ML estimates for real and hypothetical materials

ML-HSE gives Si0.57Al0.35Ta0.08O1.599N0.178 glass (remark: a learned potential made the glass) an estimated electronic gap counting tail states of 4.6 eV.

ML-HSE gives Al15As56S29 glass (at.%) (remark: a learned potential made the glass) an estimated electronic gap not counting tail states of 2.1 eV.

ML-HSE gives (SiO2)0.593(Sc2O3)0.163(MgO)0.244 glass (remark: a learned potential made the glass) an estimated electronic gap counting tail states of 5.6 eV.

ML-r²SCAN predicts that (Ta2O5)0.297(La2O3)0.266(SiO2)0.438 glass (remark: a learned potential made the glass) has an estimated electronic gap counting tail states of 4.1 eV.

ML-HSE predicts that (Y2O3)0.325(TiO2)0.371(SiO2)0.305 glass (remark: a learned potential made the glass) has an estimated electronic gap counting tail states of 4.6 eV.

ML-r²SCAN gives SiO$_{2}$–SrO–Al$_{2}$O$_{3}$ glass (55.7 mol% SiO$_{2}$, 35 mol% SrO, 9.3 mol% Al$_{2}$O$_{3}$) (remark: a learned potential made the glass) an estimated electronic gap counting tail states of 4.3 eV.

ML-HSE gives amorphous Mg37Si34Al29 oxide (remark: a learned potential made the glass) an estimated electronic gap counting tail states of 5.3 eV.

ML-r²SCAN+D3 predicts that As57Te43 glass (at.%) (remark: a learned potential made the glass) has an estimated electronic gap not counting tail states of 1.0 eV.